Machine-learning estimates, not calculations

Crystal	Symmetry	System	Functional	Remark	Result
wurtzite GaN	P6_3mc, no. 186	S(N)–Sb(Ga)	ML-HSE	shallow levels aren't counted	(+/2+) double donor level above the valence band 2.87 eV
4H-SiC	P6_3mc, no. 186	Cl(Si)–Si(C)	ML-predicted HSE	shallow levels aren't counted	(+/2+) double donor level above the valence band 1.07 eV
2H-WSe2	-	Ga(W)–V(Se)	surrogate HSE	shallow levels aren't counted	(2−/−) double acceptor level above the valence band 0.6 eV
wurtzite AlN	P63mc	N on Al's site next to Sc on Al's site	ML-predicted HSE	shallow levels aren't counted	(2−/−) double acceptor level above the valence band 3.67 eV
monoclinic ZrO2	P2_1/c, no. 14	Mg(Zr)–Mn(Zr)	ML-HSE	shallow levels aren't counted	(+/2+) double donor level above the valence band 0.47 eV
monoclinic HfO2	P2_1/c, no. 14	V(Hf)–N(i)	ML-predicted HSE	shallow levels aren't counted	(5−/3−) transition level above the valence band 4.25 eV
bixbyite In2O3	-	W(In)–Ni(i)	surrogate HSE	shallow levels aren't counted	(2+/3+) triple donor level above the valence band 2.32 eV
low quartz (SiO2)	-	B(Si)–V(Si)	ML-estimated HSE	shallow levels aren't counted	(−/0) acceptor level above the valence band 2.63 eV
cubic diamond (C)	-	Ru(C)–F(i)	ML-HSE	shallow levels aren't counted	(0/+) donor level above the valence band 3.09 eV
beta-Si3N4	-	In(Si)–Na(i)	ML-predicted HSE	shallow levels aren't counted	(2−/0) transition level above the valence band 5.11 eV
BN	F-43m, no. 216	O(N)–Be(i)	estimated HSE	shallow levels aren't counted	(−/0) acceptor level above the valence band 5.26 eV